ML-r2SCAN meta-GGA gives an amorphous SiO2/HfO2 gate stack with 75% Rb–25% Dy oxide dipole layer (remark: a learned potential made the glass; this method failed a lab check; the HfO2 is largely crystalline) a threshold shift of -1.717 V.